Compound  Functional  Valence band offset (CuI relative to NaI) [eV]
cubic CuI(100)/rock-salt NaI(110) heterostructure  ML-r2SCAN+rVV10 with HSE06 band edges  1.75